Properties predicted by machine learning for real and hypothetical materials (not calculations):

Ir8PdAuB6 in Pmmm / ML-r²SCAN / ε″ (interband, 2 eV) 17.6
Mg6Sc2NiIr3 in Ibam / ML-r²SCAN / ε″ (interband, 2 eV) 17.8
Tb6AgAu in Pm-3 / ML-r²SCAN / ε″ (interband, 2 eV) 20.4
Li3Ta2BiSb9S25 in I-43m / ML-r2SCAN+rVV10 / ε″ (interband, 2 eV) 4.45
Mg28Zr2Mn2Be12Nb in P-3m1 / ML-r²SCAN / ε″ (interband, 2 eV) 21.4
InIrAu2 in P4/mmm / ML-r²SCAN / ε″ (interband, 2 eV) 19.4
VMn2Mg4 in I4/mmm / ML-r²SCAN / ε″ (interband, 2 eV) 18.9
Ba5Ga2BAu3 in I4mm / ML-r²SCAN / ε″ (interband, 2 eV) 11.7